Estimated by a model fitted to DFT

We ran ML-r²SCAN+rVV10 on Fd-3m LaRh2(111) on F-43m ZnS(110) (remark: this method failed a lab check: work of separation) and found that its work of separation is 1.5 J/m².
When the orthorhombic Sr$_{3}$Sn$_{2}$O$_{7}$(100)/tetragonal HfO$_{2}$(001) interface is calculated with ML-r²SCAN+rVV10, the work of separation is 0.9 J/m².